Surrogate-model predictions for materials that may not exist

ML-HSE06 + SOC predicts that the Al0.4375Ga0.5625Sb/In0.25Ga0.75Sb heterojunction on GaSb(001) (remark: this method failed a lab check) has an electron barrier from the first layer into the second of -0.47 eV.
ML-r²SCAN gives Si2SnAs9 (I-4, #82) a predicted band gap of 0.00 eV.
ML-HSE gives a substitutional chlorine impurity at the sulfur site in zirconium sulfide (ZrS3) (Cmcm, #63) (remark: further charges may be stable) a transition level above valence band (+1/0) of 1.72 eV.
ML-PBEsol+U predicts that barium tin palladium oxide (Ba8Sn7Pd3O28) (Cmce, #64) has a static permittivity of 17.5.
ML-r²SCAN with HSE06 band edges predicts that Ni on Sn's site in Gd2SnS5 (Pbam) (remark: further charges may be stable) has a transition level above valence band (0/-1) of 0.40 eV.
ML-r²SCAN+rVV10 gives Cs21TiAs7I2O28 (Cmcm, #63) (T = 300 K) an isotopically pure lattice thermal conductivity of 0.41 W/(m K).
ML-HSE predicts that Zr3TeO8 (Pc, #7) has an electronic permittivity of 4.57.
ML-r²SCAN+rVV10 with HSE06 band edges gives single-layer GeSe on a CuZn(110) electrode (remark: this method failed a lab check) an electron barrier of 0.97 eV.
ML-r²SCAN with HSE06 band edges gives Sn on Be's site in Na2BeSnAs2 (P3m1) (in the growth that favours it most) (remark: further charges may be stable) a formation energy with Fermi level in mid gap of 1.24 eV.
ML-r²SCAN predicts that amorphous Zn0.69Zr0.16Mg0.09Si0.06O1.029N0.127 (remark: a learned potential made the glass) has a static dielectric constant of 14.5.
ML-r²SCAN gives strontium zinc sulfide (Sr2ZnS3) (Pnma, #62) a mean lattice thermal conductivity with one isotope of each element at 300 K by the Boltzmann equation in r2SCAN of 2.14 W/(m K).
ML-HSE06 + SOC predicts that Al0.6875Ga0.3125As/In0.625Al0.375P on GaAs(001) (remark: this method failed a lab check) has a hole barrier from the first layer into the second of 0.25 eV.
ML-r²SCAN predicts that Ti8CCo7 (I4mm) has a bulk modulus of 164 GPa.
ML-r²SCAN+rVV10 gives rhombohedral Ga2O3(01-12) with a tetragonal W5Si3(101) overlayer, fit 2 (remark: this method failed a lab check) a work of separation of 2.29 J/m².
ML-HSE gives C5H8N4O3 (P-1, #2) a predicted band gap of 4.12 eV.
ML-r²SCAN predicts that Tb3Ru2S8I (P2_1, #4) (T = 300 K) has an isotopically pure lattice thermal conductivity of 1.54 W/(m K).
ML-r²SCAN predicts that Ra3SrSi2O8 (P-3m1, #164) has a hole mass of 4.7 m_e.
ML-r²SCAN predicts that Sr3O2(SO4) (I41/amd) has a predicted band gap of 3.17 eV.
ML-r²SCAN+rVV10 gives double-layer NbReTe4 (remark: this method failed a lab check) a work of separation of 0.347 J/m².
ML-r²SCAN+rVV10 predicts that intermetallic La2InBi4 (P-4m2, #115) has a predicted band gap of 0.00 eV.
ML-r²SCAN gives a neutral Hf vacancy in Hf2Ga3Al (Cmmm) (Hf-rich) a defect formation energy of 1.93 eV.
ML-HSE predicts that KNaSrPO4F (P2_1/c, #14) has a predicted band gap of 6.65 eV.
ML-r²SCAN+D3 predicts that amorphous Sb32As29Se25Te14 (remark: a learned potential made the glass) has a predicted gap without tail states of 1.18 eV.
ML-r²SCAN with HSE06 band edges gives Ca on Y's site in Ca2YO2(PO4) (Cmc21) (in the growth that favours it most) (remark: further charges may be stable) a formation energy with Fermi level in mid gap of -0.56 eV.
ML-r²SCAN predicts that a neutral Sc vacancy in Sc2Mn2SnTeRu2 (P21/m) (Sc-rich) has a defect formation energy of 2.22 eV.
ML-r²SCAN predicts that Ca6N3I2Br (P-3m1, #164) has an electronic permittivity of 4.92.
ML-r²SCAN predicts that the (101) surface of FeGa2Al6 (I4/mmm) has a surface energy of 1.10 J/m2.
ML-r²SCAN gives CoAlGeO5(011) surface (P-1, #2) an ionization energy of 6.96 eV.
ML-GW (G0W0 from HSE06) predicts that K3Ag6Sb3Te8S4 (I-42m, #121) has a predicted band gap of 1.21 eV.
ML-HSE predicts that amorphous (SiO2)0.701(Y2O3)0.143(Ta2O5)0.123(La2O3)0.032 (remark: a learned potential made the glass) has a predicted gap with tail states of 5.33 eV.
ML-r²SCAN+rVV10 predicts that single-layer MoSSe (Se side down) on a Cd(10-10) electrode has a unrelaxed work of separation of 0.43 J/m².